Estimates for ideal, clean interfaces

We ran ML-r2SCAN+rVV10 on Fm-3m NiSi2(111) on P63/mmc Be(0001) and found that its work of separation is 2.17 J/m².

We ran ML-r2SCAN+rVV10 on Li2CeN2 (0001) (P-3m1) on an Y3TaO7 (110) (C222_1) substrate and found that its work of separation is 1.22 J/m².

We ran ML-r2SCAN+rVV10 on B6As (0001) (R-3m) on a Ge (111) (Fd-3m) substrate and found that its work of separation is 2.49 J/m².

We ran ML-r2SCAN+rVV10 on Pb (111) (Fm-3m) on a TaN (10-10) (P-62m) substrate and found that its work of separation is 2.29 J/m².

When I4/mcm W2B(101) on I-42m V3S(110) is calculated with ML-r2SCAN+rVV10, the work of separation is 4.68 J/m².

We ran ML-r2SCAN+rVV10 on FeB (210) (Pnma) on a BaZrN2 (001) (P4/nmm) substrate (remark: this method failed a lab check: work of separation) and found that its work of separation is 1.04 J/m².

We ran ML-r2SCAN+rVV10 on Pt2Si (112) (I4/mmm) on a K2PtS2 (001) (Immm) substrate (remark: this method failed a lab check: work of separation) and found that its work of separation is 0.57 J/m².

When the Y (0001)/4H-type SiC (10−10) interface is calculated with ML-r2SCAN+rVV10 (remark: this method failed its lab check), the work of separation is 3.68 J/m².